A fitted model's guesses for possibly hypothetical materials (not first-principles results):

KSr₂BiF₈ (I4/mmm), antisite F on the Bi sublattice / ML-HSE06 (remark: further charges may be stable) / ε(1+/0) − Ev 1.03 eV